Rough figures, taken from calculations and perturbed at random.

In the approximate HSE description of the In_{Hf}-S_{O} complex in monoclinic hafnium(IV) oxide (remark: a level of In_Hf–S_O may be missing), the binding energy for neutral pair from neutral constituents (positive if bound) is 1.70 eV.
Q: What is the approximate HSE binding energy for neutral pair from neutral constituents (positive if bound) for the Si_{Y}-V_{O} complex in cubic yttrium sesquioxide (Ia-3)? A: about 0.6 eV.
Result for the C_{Ge}-P_{Ge} complex in diamond-cubic germanium (Fd-3m), approximate HSE level, binding energy for neutral pair from neutral constituents (positive if bound): -0.5 eV.
Within approximate HSE, the binding energy for neutral pair from neutral constituents (positive if bound) for the F_{O}-Li_{Be} complex in alpha-beryllium monoxide comes to about 8.38 eV.
We consider the N_{O}-V_{O} complex in tetragonal germanium(IV) oxide, for which the approximate HSE binding energy for neutral pair from neutral constituents (positive if bound) is 0.9 eV.
Question: For the C_{O}-C_{O} complex in ferroelectric orthorhombic hafnium(IV) oxide (remark: a level of C_O–C_O may be missing), what is the binding energy for neutral pair from neutral constituents (positive if bound) in approximate HSE? Answer: about 4.89 eV.
In this work, the binding energy for neutral pair from neutral constituents (positive if bound) for the Ca_{Hf}-Li_{i} complex in baddeleyite-type hafnium(IV) oxide (remark: the host may rearrange around Ca_Hf(0)) at the approximate HSE level is about 4.05 eV.
At the approximate HSE level, the binding energy for neutral pair from neutral constituents (positive if bound) for the F_{O}-V_{Hf} complex in polar orthorhombic hafnium(IV) oxide (Pca21) (remark: the host may rearrange around F_O–v_Hf(0); F_O–v_Hf can rearrange into a lower defect; v_Hf(0) can rearrange into a lower defect; the host may rearrange around v_Hf(0); v_Hf can rearrange into a lower defect) is about 5.42 eV.
Property: binding energy for neutral pair from neutral constituents (positive if bound); system: the Cl_{O}-Cl_{O} complex in α-aluminum(III) oxide; approximate HSE value: about 2.9 eV.
This section concerns the C_{O}-Ti_{In} complex in c-diindium trioxide, whose binding energy for neutral pair from neutral constituents (positive if bound) in approximate HSE is 0.55 eV.
The approximate HSE functional places the binding energy for neutral pair from neutral constituents (positive if bound) for the N_{O}-O_{N} complex in disilicon dinitride oxide (Cmc21) at about 3.62 eV.
The table lists the approximate HSE binding energy for neutral pair from neutral constituents (positive if bound) for the N_{S}-V_{W} complex in tungstenite (tungsten(IV) sulfide) (P63/mmc) as about 0.1 eV.
For the F_{O}-Mg_{Ga} complex in β-gallium sesquioxide, the binding energy for neutral pair from neutral constituents (positive if bound) expected from approximate HSE is 3.9 eV.
This section concerns the Mg_{Ti}-N_{O} complex in anatase titanium(IV) oxide, whose binding energy for neutral pair from neutral constituents (positive if bound) in approximate HSE is about 3.24 eV.
Method: approximate HSE; property: binding energy for neutral pair from neutral constituents (positive if bound); structure: the N_{C}-Si_{C} complex in diamond (carbon); value: 1.36 eV.
Entry for the O_{P}-V_{P} complex in ZB indium monophosphide (remark: the host may rearrange around O_P–v_P(0)): approximate HSE binding energy for neutral pair from neutral constituents (positive if bound) = 1.33 eV.
Approximate HSE predicts the binding energy for neutral pair from neutral constituents (positive if bound) for Ga on Hf's site next to Y on Zr's site in HfZrO4 (Pc, an ordered alloy) to be 1.38 eV.
